| formula | method | interface energy [J/m²] |
|---|---|---|
| Ti2Pd3 on β-Ga2O3(100) | ML-r²SCAN | -1.73 |
| Hf<sub>3</sub>Si<sub>2</sub>/AlN(000-1) stack | ML-r²SCAN | 2.23 |
| YGa<sub>6</sub>/4H-SiC(0001) stack | ML-r²SCAN | 1.49 |
| Er<sub>3</sub>Si<sub>5</sub>/AlN(10-10) stack | ML-r²SCAN | 1.33 |
| Pt<sub>3</sub>Ga/BeTe(001) stack | ML-r²SCAN | 0.55 |
| HfW<sub>2</sub>/ZnS(110) stack | ML-r²SCAN | 0.54 |
| TiNi/AlGaN<sub>2</sub>(10-10) stack | ML-r²SCAN | -0.47 |
| ScCu<sub>2</sub>Ga/SiGe(110) stack | ML-r²SCAN | 0.26 |
| PdCoO<sub>2</sub>/6H-SiC(0001) stack | ML-r²SCAN | -3.76 |
| HfGe/3C-SiC(100) stack | ML-r²SCAN | 2.00 |
| YPt<sub>3</sub>/ZnS(001) stack | ML-r²SCAN | 0.20 |
| ZrNi2Si2 on O-terminated diamond(001) | ML-r²SCAN | -3.18 |
| SrVO<sub>3</sub>/AlN(0001) stack | ML-r²SCAN | -1.84 |
| CrPt<sub>3</sub>/GaN(000-1) stack | ML-r²SCAN | 1.07 |
| V3Si on InAs(110) | ML-r²SCAN | 0.98 |
| Ni/InAs(100) stack | ML-r²SCAN | 0.85 |
| TiCu<sub>2</sub>Al/CdZnTe<sub>2</sub>(001) stack | ML-r²SCAN | 0.87 |
| TaGe<sub>2</sub>/SiGe(110) stack | ML-r²SCAN | 1.18 |
| Sc<sub>3</sub>Si<sub>5</sub>/GaAs(110) stack | ML-r²SCAN | 0.17 |
| TiTe/α-Ga<sub>2</sub>O<sub>3</sub>(0001) stack | ML-r²SCAN | -3.78 |
| TiCo3 on Si(001) | ML-r²SCAN | 0.46 |
| TaPd2 on AlGaN2(0001) | ML-r²SCAN | 1.60 |
| Ti<sub>2</sub>Pd/BP(110) stack | ML-r²SCAN | 0.55 |
| ScRh<sub>3</sub>/GaP(100) stack | ML-r²SCAN | -0.43 |